Properties predicted by machine learning for real and hypothetical materials.

1. lithium niobate-structured LiTaO3 (10−10)/Ni (001) interface: ML-r²SCAN+rVV10 with HSE06 band edges φ_Bn 1.5 eV
2. TaN (10−10) (tungsten carbide type)/K (110) interface: ML-r²SCAN+rVV10 (remark: this method failed a lab check) work of separation W_sep 1.1 J/m²
3. SSe4Zn5(010) surface [Imm2]: ML-r²SCAN+rVV10 surface energy σ 0.5 J/m²
4. Ba2O5Y2(11-2) surface [C2/m], from the bulk band edges: ML-r2SCAN valence band maximum below the vacuum level 4.2 eV
5. W (110) (Im-3m)/ZnSb (001) (Pbca) Schottky contact: ML-r²SCAN+rVV10 with HSE06 band edges (remark: this method failed a lab check) φ_Bn 0.6 eV
6. AsCaNSr2(210) surface [P4/mmm]: ML-r²SCAN+rVV10 valence band maximum below the vacuum level 2.3 eV
7. F6GaLiRb2 [P-6]: ML-r2SCAN shear elastic modulus 23 GPa
8. Co3MgPa3 [C2/m]: ML-r2SCAN intraband plasma frequency 2.3 eV
9. Ga3N4Tl [Pm]: ML-r2SCAN isotropic average of the lattice thermal conductivity tensor at 300 K without isotopic disorder (phonon Boltzmann equation, r2SCAN meta-GGA) 47 W/m-K
10. Br2Ca10I3N3P2 [P-1]: ML-r2SCAN electron effective mass m* 0.7 m₀
11. MgIn2SiN4 [I-4], (110) surface, from the bulk band edges: ML-r2SCAN valence band maximum below the vacuum level 5.6 eV
12. Sr9Cr2Co4O21 [P21/m]: ML-r²SCAN+U electron effective mass m* 11 m₀
13. CHgN2 [R-3m]: ML-DD-r²SCANH with spin-orbit coupling predicted energy gap 3.5 eV
14. Cu2BeO3 [Pmmn]: ML-r2SCAN hole effective mass 1.9 m₀
15. ErNi2Al [P63/mmc]: ML-r2SCAN shear elastic modulus 48 GPa
16. Bi4C3Gd4O19Sr [P63]: ML-r2SCAN E_form -2.3 eV atom⁻¹
17. MoTe2 (0001) (P63/mmc) on a NiF2 (100) (P42/mnm) substrate: ML-r²SCAN+rVV10 with HSE06 band edges valence band step from NiF2 to MoTe2 3.9 eV
18. Se3TeZn4 [P-43m], Te_Zn defect: ML-r²SCAN+rVV10 with HSE06 band edges (remark: further charges may be stable) trap level E_t − E_v (+1/0) 0.7 eV
19. Al4Sb3P [P-43m], P on Al's site: ML-HSE06 (remark: further charges may be stable) trap level E_t − E_v (+1/0) 0.8 eV
20. Cu2GaInTe8Zn4(100) surface [P21/c], from the bulk band edges: ML-r2SCAN valence band maximum below the vacuum level 4.8 eV
21. CuS [P42/m], vacancy-mediated Cu self-diffusion, ion charge: 2, path: the easiest: ML-r²SCAN on a learned potential's paths barrier height for migration 0.6 eV
22. Tl on α-Ga2O3(0001): ML-r²SCAN with HSE06 band edges (remark: this method failed a lab check) φ_Bn 1.5 eV
23. F3HgTl [Pm-3m], vacancy-mediated Tl self-diffusion, ion charge: 1, path: the easiest: ML-r²SCAN on a learned potential's paths barrier height for migration 0.9 eV
24. Bi2(SeO4)3 [R-3c]: ML-r2SCAN total (electronic + ionic) dielectric constant 13